Machine-learning estimates, not calculations

| formula | theory | remark | separation work [J m⁻²] |
|---|---|---|---|
| cubic ZrO2(111)/KMgH3(100) | surrogate r2SCAN+rVV10 | - | 0.21 |
| LaGa2(10-12)/BaO(100) | surrogate r2SCAN+rVV10 | this method failed a lab check: work of separation | 1.03 |
| CaTi2O4(001)/body-centered cubic W(110) | surrogate r2SCAN+rVV10 | - | 2.29 |
| Zr(10-11)/BeTe(110) | surrogate r2SCAN+rVV10 | this method failed a lab check: work of separation | 1.84 |
| I4/m Ti5Se4(110) on Fd-3m Ge(110) | surrogate r2SCAN+rVV10 | this method failed a lab check: work of separation | 1.09 |
| Pd3S(111)/YMg(110) | surrogate r2SCAN+rVV10 | - | 3.61 |
| Er2O2Se(0001)/BaMg2As2(0001) | surrogate r2SCAN+rVV10 | - | 1.01 |
| Fd-3m LaMg2(110) on Pnma Pt2Ge3(100) | surrogate r2SCAN+rVV10 | - | 3.01 |
| YOF(0001)/SbI3(0001) | surrogate r2SCAN+rVV10 | - | 0.24 |
| Ni2B(211)/PrOI(001) | surrogate r2SCAN+rVV10 | this method failed a lab check: work of separation | 0.41 |
| Cs2PtCl6(111)/CrGeTe3(0001) | surrogate r2SCAN+rVV10 | - | 0.23 |
| Co2B(101)/Se(10-10) | surrogate r2SCAN+rVV10 | this method failed a lab check: work of separation | 2.46 |